ML-r2SCAN+rVV10 gives Sr(001) bonded to matlockite-type LaOBr(001) (remark: this method failed a lab check) a W_sep of 0.31 J/m2. ML-r2SCAN+rVV10 gives RuAl(110) on MoN(10−10) (δ-MoN structure) (remark: this method failed a lab check) a W_sep of 3.23 J/m2. ML-r2SCAN+rVV10 gives W(110) bonded to rutile-type SnO2(110) (remark: this method failed a lab check) a W_sep of 2.58 J/m2. ML-r2SCAN+rVV10 predicts that Pt(001) bonded to bixbyite-type Sc2O3(110) (remark: this method failed a lab check) has a W_sep of 1.50 J/m2. ML-r2SCAN+rVV10 predicts that Ru(0001) bonded to lithium metasilicate-type Li2SiO3(100) (remark: this method failed a lab check) has a W_sep of 0.61 J/m2. ML-r2SCAN+rVV10 gives K(110) on C(0001) (graphite structure) (remark: this method failed a lab check) a W_sep of 0.51 J/m2. ML-r2SCAN+rVV10 predicts that K(110) bonded to Ti-terminated orthorhombic perovskite-type CaTiO3(010) (remark: this method failed a lab check) has a W_sep of 0.95 J/m2. ML-r2SCAN+rVV10 gives Ta(110) on VB(111) (CrB structure) (remark: this method failed a lab check) a W_sep of 5.34 J/m2.